Estimated by a model fitted to DFT

crystalline InGaZnO4, with Ga and Zn ordered in rows, interstitial Cr directly beside N on the O sublattice; ML-estimated HSE06; binding energy (positive if they attract) (N_O(-1) + Cr_i(+1) → N_O–Cr_i(0)) 0.86 eV
Si2N2O in Cmc21, arsenic migration by the vacancy mechanism, orthorhombic, on N's site, paired with a vacancy of N, charge +3; surrogate r2SCAN; migration barrier 3.58 eV
La2O3 in P-3m1, migration of interstitial Ta, hexagonal, charge +2; estimated r2SCAN; energy barrier for diffusion (excluding formation) 1.68 eV
Sc2O3, Ta_i in the +5 charge state, bixbyite; ML-predicted HSE06; kinetic barrier to long-range diffusion 2.68 eV
polar orthorhombic HfO2, Ni on Hf's site next to Zr on Hf's site; ML-HSE06 (remark: shallow levels aren't counted); E(0/-1) − E_VBM 1.59 eV
β-Si3N4 in P63/m, Al_Si-Sn_Si complex; ML-HSE06 (remark: shallow levels aren't counted); -1/-3 transition level relative to the CBM (downward) 1.14 eV
wurtzite BeO, 1NN complex of the Si-on-Be substitution with Se substituting for O; ML-estimated HSE06; binding energy in the neutral charge state 1.27 eV
α-quartz GeO2, complex of the O vacancy and the Cl_i defect at nearest-neighbour separation; estimated HSE06 (remark: shallow levels aren't counted); transition level above valence band (+2/+1) 0.99 eV
rutile SnO2 in P42/mnm, Fe_Sn-In_Sn complex; ML-estimated HSE06 (remark: shallow levels aren't counted); (+1/0) level measured from the valence band maximum 0.66 eV
diamond cubic Si in Fd-3m, C in an interstitial position neighboring vanadium in an interstitial position; estimated hybrid DFT (HSE06) (remark: shallow levels aren't counted); acceptor ionization energy (0/-1) 1.06 eV
4H-SiC, Cl on C's site next to Ti on Si's site; ML-HSE06 (remark: shallow levels aren't counted); transition level above valence band (+3/+2) 1.33 eV
α-Al2O3, Te on the O site paired with a O vacancy with charge 0; surrogate r2SCAN; long-range migration barrier 5 eV